Calculated results with some random noise added

Calculations on substitutional N on the O site and the In-on-Sn substitution on neighbouring sites in litharge-type SnO with approximate HSE06 yield a binding energy (positive if they attract) (In_Sn(-1) + N_O(-1) + h⁺ → In_Sn–N_O(-1)) of -0.29 eV. With approximate HSE06, we obtain for boron at a silicon site next to tin replacing a silicon atom in α-quartz SiO2 (remark: the host may rearrange around B_Si–Sn_Si(+1)) a complex binding energy with E_F at the valence band's top of 0.37 eV. With approximate HSE06, we obtain for zirconium in place of one hafnium atom beside a fluorine atom occupying an oxygen site in monoclinic HfO2 a neutral binding energy of 0.22 eV. Calculations on the Cl_C-N_i pair in 4H-SiC with approximate HSE06 (remark: N_i can rearrange into a lower defect) yield a binding energy in the neutral charge state of 3.26 eV. With approximate HSE06, we obtain for the Ga_Zn-Sn_Zn pair in wurtzite ZnO [P63mc] a binding energy (positive if they attract) (Ga_Zn(+1) + Sn_Zn(+2) → Ga_Zn–Sn_Zn(+3)) of -0.52 eV. Calculations on a nearest-neighbor pair of yttrium at a zirconium site and magnesium on the hafnium site in Hf0.5Zr0.5O2 in hafnia's polar orthorhombic form, with Hf and Zr in alternate (001) planes with approximate HSE06 (remark: the host may rearrange around Mg_Hf(0)) yield an energy gain upon Mg_Hf(0) + Y_Zr(-1) → Mg_Hf–Y_Zr(-1) of 0.14 eV. Calculations on the C_O-Zr_Al complex in corundum (Al2O3) with approximate HSE06 yield a defect-pair binding energy for C_O(+2) + Zr_Al(+1) → C_O–Zr_Al(+3) of -0.31 eV. With approximate HSE06, we obtain for a Hf atom occupying a Ge site next to a V_Ge vacancy in α-quartz GeO2 (remark: the host may rearrange around Hf_Ge–v_Ge(+1); v_Ge can rearrange into a lower defect) a binding energy (positive if they attract) (Hf_Ge(+1) + v_Ge(0) → Hf_Ge–v_Ge(+1)) of 2 eV. Calculations on the first-neighbour pair formed by Mg substituting for B and Si occupying one B site in cubic BN with approximate HSE06 yield a binding energy, neutral complex from neutral partners of 5.92 eV. Calculations on B on Ga's site next to interstitial H in zinc-blende GaAs [F-43m] with approximate HSE06 yield a fixed-charge binding energy (q = 0) of 1.22 eV. With approximate HSE06, we obtain for a single Zn atom replacing In with the Sn-on-In substitution as its nearest neighbour in zinc-blende InP a binding energy, neutral complex from neutral partners of 1.63 eV. Calculations on As on Si's site next to B on Si's site in diamond cubic Si with approximate HSE06 yield a binding energy with pair and constituents neutral of 1.77 eV. With approximate HSE06, we obtain for a complex of aluminum replacing a silicon atom and carbon on the nitrogen site in β-Si3N4 a binding energy (attraction positive) for Al_Si(-1) + C_N(-1) → Al_Si–C_N(-2) of -1.47 eV. With approximate HSE06, we obtain for Te on P's site next to Te on P's site in zinc-blende GaP (remark: the host may rearrange around Te_P–Te_P(0)) a binding energy in the neutral charge state of 0.55 eV. With approximate HSE06, we obtain for Li at a Ga site next to Zr substituting for Ga in monoclinic Ga2O3 a pair binding energy at total charge 0 of 0.34 eV. With approximate HSE06, we obtain for a nearest-neighbor pair of substitutional yttrium on the zirconium sublattice and a Si_Zr substitution in monoclinic ZrO2 [P21/c] an association energy for Si_Zr(+1) + Y_Zr(-1) → Si_Zr–Y_Zr(0) of 0.5 eV. Calculations on the first-neighbour pair formed by one B atom in place of a host Si atom and Ti substituting for Hf in hafnon, HfSiO4 with approximate HSE06 yield a stabilization energy of the pair in B_Si(-1) + Ti_Hf(-1) → B_Si–Ti_Hf(-2) of -0.1 eV. Calculations on the Al_Zn-V_Zn pair in zinc-blende ZnTe with approximate HSE06 yield a Fermi-level-dependent binding energy at the valence band's top of -0.1 eV. Calculations on F substituting for S in the first coordination shell of one H atom in an interstitial position in bulk 2H-MoS2 with approximate HSE06 yield a binding energy (positive if they attract) (F_S(0) + H_i(-1) → F_S–H_i(-1)) of 1.53 eV. With approximate HSE06, we obtain for the 1NN complex of a single Mg atom replacing C with O on the C sublattice in diamond a Fermi-level-dependent binding energy at mid-gap of 5.92 eV. With approximate HSE06, we obtain for the S_As-V_In complex in In0.5Ga0.5As, with In and Ga in alternate (001) planes (the real alloy is mostly random) (remark: v_In can rearrange into a lower defect) a binding energy (positive if they attract) (Fermi level at mid-gap) of 0.63 eV. Calculations on the S-on-N substitution directly beside the Ga monovacancy in wurtzite GaN [P63mc] with approximate HSE06 (remark: S_N–v_Ga can rearrange into a lower defect) yield a binding energy (positive if they attract) (S_N(+1) + v_Ga(-2) → S_N–v_Ga(-1)) of 2.57 eV. With approximate HSE06, we obtain for Zn at a Cu site beside a Na_Cu substitution in cuprite Cu2O a binding energy of the neutral pair of 0.01 eV. With approximate HSE06, we obtain for Si at a site normally held by As with Si on the As sublattice as its nearest neighbour in cubic BAs a stabilization energy of the pair in Si_As(-1) + Si_As(-1) + h⁺ → Si_As–Si_As(-1) of -0.36 eV.